Machine-learning estimates, not calculations

- hexagonal Ti(0001) on a rhombohedral Al$_{6}$Ge$_{5}$(10-11) substrate: ML-estimated r2SCAN+rVV10 (remark: this method failed a lab check: work of separation) work of interfacial separation 3.4 J m⁻²
- cubic BAs(110) on a monoclinic BiVO$_{4}$(11-1) substrate: ML-estimated r2SCAN+rVV10 work of interfacial separation 1.28 J m⁻²